1. Br$_3$Ga (Fd$\bar{3}$m): ML-r2SCAN Fröhlich coupling constant α for holes 4.6
2. Dy$_2$O$_5$Zr (Pnma): ML-r2SCAN Fröhlich coupling constant α for holes 3.2
3. GeZnS2 (I-42d): ML-r2SCAN Fröhlich coupling constant α for holes 1.08
4. Hf$_7$Hg$_2$O$_{16}$ (R$\bar{3}$): ML-r2SCAN Fröhlich coupling constant α for holes 4.8
5. IORb$_3$ (P6$_3$/mmc): ML-r²SCAN+rVV10 and r²SCAN Fröhlich coupling constant α for holes 10.2
6. OSe$_4$Sr$_5$ (I4/mmm): ML-r²SCAN+rVV10 and r²SCAN Fröhlich coupling constant α for holes 3.08
7. F$_3$Lu (P$\bar{3}$c1): ML-r2SCAN Fröhlich coupling constant α for holes 11.6
8. F$_{10}$Mg$_3$Rb$_4$ (I4/mmm): ML-r2SCAN Fröhlich coupling constant α for holes 15.6
9. BaCuS$_2$SeY (Cmcm): ML-r2SCAN Fröhlich coupling constant α for holes 1.97
10. S$_2$SeY$_2$ (I4$_1$md): ML-r2SCAN Fröhlich coupling constant α for holes 1.98
11. Ag$_2$CaS$_4$Sn (I222): ML-r²SCAN+rVV10 and r²SCAN Fröhlich coupling constant α for holes 1.33
12. AgBiSeSrTe$_2$ (Cmcm): ML-r²SCAN+rVV10 and r²SCAN Fröhlich coupling constant α for holes 1.65
13. Be$_5$Dy$_2$S$_4$Se$_4$ (P6$_3$): ML-r2SCAN Fröhlich coupling constant α for holes 1.28
14. B$_2$H$_2$O$_5$Sr (P2$_1$/c): ML-r2SCAN Fröhlich coupling constant α for holes 10.1
15. BaCa2Sb2 (P-3m1): ML-r²SCAN+rVV10 and r²SCAN Fröhlich coupling constant α for holes 1.72
16. AgF$_6$Na (R$\bar{3}$): ML-r2SCAN Fröhlich coupling constant α for holes 6.4
17. Bi$_3$KOSr$_4$ (I4/mcm): ML-r²SCAN+rVV10 and r²SCAN Fröhlich coupling constant α for holes 1.92
18. Rb2LiAlH6 (R-3m): ML-r2SCAN Fröhlich coupling constant α for holes 2.40
19. Cu$_2$GeMgS$_2$Se$_2$ (Fmm2): ML-r2SCAN Fröhlich coupling constant α for holes 0.44
20. Ca$_9$Lu$_3$O$_{19}$Sb$_7$Si$_2$ (R3): ML-r2SCAN Fröhlich coupling constant α for holes 2.08
21. GaRbSTe (Cc): ML-r²SCAN+rVV10 and r²SCAN Fröhlich coupling constant α for holes 2.02
22. K2RbMg2H7 (I4/m): ML-r2SCAN Fröhlich coupling constant α for holes 3.2
23. BiBr$_2$Ca$_2$HoO$_4$ (Cmcm): ML-r2SCAN Fröhlich coupling constant α for holes 6.0
24. BiCa$_2$GaO$_6$ (R3): ML-r2SCAN Fröhlich coupling constant α for holes 4.5